These calculated values have been blurred a little, so none is exact.

According to approximate r2SCAN meta-GGA, the substitutional impurity energy on the germanium site in the second atomic plane of Si0.75Ge0.25, referenced to the principal interface site for Si0.75Ge0.25 on (110) Si with Mg substitution for either Ge or Si at the interface (1.19×10¹⁴ atoms/cm²) (remark: another sort of site lies lower; the alloy is an ordered stand-in) equals 0.0 eV.
Approximate r2SCAN meta-GGA puts the site energy when replacing a host atom in the second germanium atomic layer, with the main interface site taken as zero for the Si0.5Ge0.5/Ge(001) heterojunction with an interfacial Ge or Si atom replaced by Zn (1.55×10¹⁴ atoms/cm²) (remark: the alloy is an ordered stand-in) at about 0.0 eV.
As for a substitutional Ge impurity (Al or Ga site) at the Al0.25Ga0.75N/GaN(0001) interface (2.85×10¹⁴ atoms/cm²), the impurity energy on the gallium sublattice in the fifth atomic plane of GaN, referenced to the principal interfacial site with approximate r2SCAN meta-GGA comes out at about 0.0 eV.
For the substitutional impurity energy on the nitrogen site in the second atomic plane of GaN, referenced to the principal interface site for Al0.25Ga0.75N on (0001) GaN with Te substitution for N at the interface (2.85×10¹⁴ atoms/cm²), the approximate HSE06 hybrid DFT value is about 0.1 eV.
For reference, the approximate r2SCAN meta-GGA E_rel (Ga site, In0.25Ga0.75N interior, main interface site = 0) for a substitutional Mn impurity (Ga or In site) at the In0.25Ga0.75N/GaN(0001) interface (2.85×10¹⁴ atoms/cm²) (remark: a nearly equal site gives another shift) is -0.07 eV.
Here the ΔE (interface interstitial minus main interface site) for the Si0.75Ge0.25/Si(001) interface containing Na interstitials (1.69×10¹⁴ atoms/cm²) (remark: the alloy is an ordered stand-in) is given by approximate r2SCAN meta-GGA as -0.02 eV.
The energy difference ΔE for Si-site substitution in bulk-like Si, measured from the main interface site obtained with approximate HSE06 hybrid DFT for B in place of Ge or Si at the interface of Ge on Si(110) (1.59×10¹⁴ per cm²) is 0.46 eV.
The approximate HSE06 hybrid DFT result for the E_rel (As site, In0.5Al0.5As interior, main interface site = 0) of a substitutional Bi impurity (As or P site) at the In0.5Al0.5As/InP(001) interface (1.43×10¹⁴ atoms/cm²) is 0.1 eV.
Property: substitutional impurity energy on the nitrogen site in the second atomic plane of GaN, referenced to the principal interface site; system: AlN on (0001) GaN with S substitution for N at the interface (2.85×10¹⁴ atoms/cm²); approximate HSE06 hybrid DFT value: 0.1 eV.
